Source of all values: a machine-learned model estimating the named method's output, not calculations or measurements. Some random noise has been added.

Next is a vacancy with one S and one Bi on neighbouring lattice sites in germanium (remark: all defects neutral), where ML-estimated HSE06 puts the total vacancy-dopant binding energy at 4.1 eV.
ML-estimated HSE06 | a single Se4V defect in Si (Fd-3m) | overall cluster binding energy (all species neutral, positive when more stable than the fully separated parts) | 10.4 eV
In this work, the defect-pair binding energy (all species neutral, positive for attraction) for Ta at a site normally held by Si as a nearest neighbour of Ru at an interstitial site in SiGe, ordered as zinc blende (the real alloy is random) at the ML-estimated HSE06 level is 2.0 eV.
Next is the nearest-neighbour pair of the C-on-Si substitution and an interstitial Ru atom in Si, where ML-estimated HSE06 puts the pair binding energy (neutral charge states, negative if unbound) at 0.5 eV.
For a single C interstitial directly beside a substitutional Na atom in Ge (remark: all defects neutral), ML-estimated HSE06 gives the defect-defect binding energy as 2.9 eV.
Evaluating the interstitial binding energy (relative to the existing neutral cluster and a distant neutral interstitial, positive if bound) for the complex formed when an extra Li atom between lattice sites joins a monovacancy with two Mg substituted in its first shell in Ge (Fd-3m) with ML-estimated HSE06 gives about 1.3 eV.
If you need the neutral-pair binding energy for Co occupying one Ge site and an interstitial Fe atom on neighbouring sites in SiGe, ordered as zinc blende (the real alloy is random), ML-estimated HSE06 gives about 1.83 eV.
For the defect in germanium made by adding interstitial N to a cluster of three S substituted next to a vacancy (remark: all defects neutral), the incremental interstitial binding energy expected from ML-estimated HSE06 is 1.5 eV.
Method: ML-estimated HSE06; property: interstitial trapping energy; structure: a single B interstitial added to a vacancy whose nearest neighbours include two Si in germanium (remark: all defects neutral); value: 6.0 eV.
[ML-estimated HSE06] The pairwise binding energy for vanadium on the Ge sublattice in the first coordination shell of substitutional Ca on the Ge site in Ge (Fd-3m) (remark: all defects neutral) is 2.6 eV.
The ML-estimated HSE06 binding energy (drop in energy from two distant neutral defects to one neutral pair) for a single Al atom replacing Ge and a substitutional Cl atom side by side in germanium is 1.47 eV.
